Estimates, from a fitted model

Table. ML-estimated static dielectric constant.
Gd2ZnSiO6 is 16.9
P21/c NaMnO4 is 7.4
Y1.1Cd1.16Cu0.29Sn0.45O4 is 15.2
BiTa3O9 is 63
CeCuO3 is 23.4
CaGdSbO is 22.0
YTaTe4 is 19.9
Pn-3m Li1.6Zn0.4O is 8.8
DyNbTiO6 is 27.0
Ni3I2Cl4O4 is 6.0
Ce2MnCoO6 is 20.0
Al0.74In0.26N is 9.8
Zn(BrO3)2 (P21, monoclinic) is 7.0
Y2MnSrO6 is 18.0
ErZrTaO6 is 24.4
NiGeO3 is 10.0
AgIn(CO3)2 is 8.3
Pr3Ge2I3O7 is 11.2
Nd3.3Yb0.7Fe2O9 is 26.2
Li3MoBrO4 is 6.1
ErB2O5 is 9.4
Fd-3m Fe2HgO4 is 16.1
GdLaO3 is 28.3
Sr3MgSb2O9 is 16.3
Ca0.93Fe0.07O is 13.2
Fd-3m Fe1.76Mg0.24AlO4 is 13.7
ErFe2O5 is 19.8
P41212 Li3Ga5Ag2O10 is 9.4
Cs2W3SO12 is 14.7
SmRbNb2O7 is 54
Mn0.95Co0.05MoO4 is 9.5
KZnCl3 is 7.1